ML estimates for known or invented materials (not first-principles results).

Calculations on cubic LaN (100) on top of cubic Ge (110), lattice match 2 with ML-r²SCAN+rVV10 with HSE06 band edges yield a valence band offset ΔE_v (positive if lower in Ge) of -0.95 eV.
Calculations on fergusonite GdNbO4 (010) on top of rhombohedral CrGeTe3 (0001) with ML-r²SCAN+rVV10 with HSE06 band edges (remark: 4f levels left out) yield a valence band offset ΔE_v (positive if lower in CrGeTe3) of -2.97 eV.